Within ML-r2SCAN meta-GGA, iridium copper silicide (IrCu72Si23) (P-6m2) is found to have an elastic modulus of 159 GPa. thallium chloride (Tl2Cl) (C2) was studied in ML-r2SCAN shifted to the HSE06 gap with spin–orbit coupling, where its ideal PCE at 0.5 μm absorber thickness (direct transitions only) equals 14.0 %. Within ML-r2SCAN+U, Ni2PdSnO6 (R3) (at 300 K) is found to have a lattice heat diffusivity of 6.7 mm²/s. C17H13FO2Se (P-1) was studied in ML-r2SCAN meta-GGA, where its r2SCAN band gap before spin-orbit correction equals 3.16 eV.